Machine-learning estimates, not calculations

4H-SiC, B substituting for Si in the first coordination shell of one Cr atom in an interstitial position
functional: estimated HSE06
remark: shallow levels aren't counted
transition level for 0/-1 relative to the VBM: 3.06 eV

silicon, Pd(Si) diffusing via V(Si) carrying total charge +1
functional: ML-estimated r2SCAN
migration energy: 1.26 eV

wurtzite GaN, first-neighbour pair formed by substitutional Nb on the Ga site and an extra Cr atom between lattice sites
functional: ML-estimated HSE06
remark: shallow levels aren't counted
ε(+1/0) − E_V: 2.7 eV

germanium, Co interstitial next to the Cu interstitial
functional: ML-predicted HSE06
energy gain upon Co_i(+1) + Cu_i(+1) → Co_i–Cu_i(+2): -0.13 eV

cubic GaAs, complex of the Be_i defect and the Nb-on-Ga substitution at nearest-neighbour separation
functional: ML-estimated HSE06
remark: shallow levels aren't counted
transition level above valence band (+2/0): 1 eV

SnO2 in P42/mnm, -2 state of C in interstitial configuration, rutile
functional: ML-HSE06
hopping barrier for long-range diffusion: 1.55 eV

cubic Y2O3 in Ia-3, F atom occupying an O site paired with a P_Y substitution
functional: ML-predicted HSE06
fixed-charge binding energy (q = -3): 1.68 eV

wurtzite BeO, Ga_Be-Si_Be pair
functional: ML-HSE06
binding energy associated with Ga_Be(+1) + Si_Be(0) → Ga_Be–Si_Be(+1): 0.64 eV

monoclinic HfO2, Zr at a site normally held by Hf in the first coordination shell of Cd at a site normally held by Hf
functional: ML-predicted HSE06
remark: shallow levels aren't counted
+1/0 charge-state transition energy above the VBM: 0.37 eV

anatase (TiO2), Ge on Ti's site next to N on O's site
functional: ML-estimated HSE06
charge-conserving binding energy for Ge_Ti(0) + N_O(-1) → Ge_Ti–N_O(-1): 0.16 eV

InGaZnO4 in P2/m, nearest-neighbor pair of antimony in place of one indium atom and beryllium replacing a gallium atom, an ordered alloy
functional: ML-HSE06
remark: shallow levels aren't counted
transition level above valence band (+2/+1): 0.17 eV

Al2O3, substitutional Nb on the Al sublattice diffusing with a Al vacancy carrying total charge -1, θ-phase
functional: ML-predicted HSE06
migration barrier: 2.76 eV